Neural-network predictions for real and hypothetical materials (not first-principles results):

Q: What does ML-r2SCAN meta-GGA give for BeSnAsP in P2$_1$ (remark: without LO-TO splitting)?
A: The highest zone-center phonon is 565 cm⁻¹.

Q: What does ML-PBE0 give for Sm$_{12}$Mo$_3$Os$_2$S$_5$O$_{25}$ in Pmmn (remark: without LO-TO splitting)?
A: The highest zone-center phonon is 846 cm⁻¹.